A fitted model's guesses for real and hypothetical materials (not simulated directly)

1. MgHg₂S₃ (magnesium mercury sulfide) (Cmc2₁): ML-r2SCAN+rVV10 hole effective mass mp* 1.2 m_0
2. Zn3Hf4W3O20 (P2/c), (010) surface: ML-r2SCAN meta-GGA VBM depth below vacuum 7.4 eV
3. Ru₂B₃/Si(001) interface: ML-r2SCAN with HSE06 band edges (remark: this method failed a lab check) n-type Schottky barrier 0.5 eV
4. Ba₀.₅Pb₀.₅TiO₃/CaSnO₃ heterostructure grown on PbTiO₃(001): an ML model of a dielectric-dependent hybrid+SOC (remark: this method failed a lab check) valence band offset (Ba₀.₅Pb₀.₅TiO₃ relative to CaSnO₃) 1.7 eV